| compound | symmetry | theory | bulk modulus K [GPa] |
|---|---|---|---|
| CuHg2AlTe4 | R3 | ML-DFT-r2SCAN | 46.3 |
| C10H8N2O7P2Sn3 | P-1 | ML-r2SCAN+rVV10 | 18.8 |
| ScNi2Rh2 | I4/mmm | ML-DFT-r2SCAN | 185 |
| AsO6Pb | P21/c | ML-DFT-r2SCAN | 21.8 |
| elpasolite Cl6Cs2NaTm | - | ML-r2SCAN+rVV10 | 25.8 |
| N16NbTi15 | Im-3m | ML-DFT-r2SCAN | 301 |
| Mn3O8Sn | P63mc | ML-r2SCAN+U | 147 |
| Al6In2Zn19Zr3 | I41/amd | ML-DFT (LDA) | 105 |
| ScTiIrCu | F-43m | ML-DFT-r2SCAN | 159 |
| Ag2CuMnO4 | P2/m | ML-r2SCAN+U | 141 |
| MnPd14Ta | P4/mmm | ML-DFT-r2SCAN | 184 |
| C6H9ClN2O6S | P21 | ML-r2SCAN+rVV10 | 18.1 |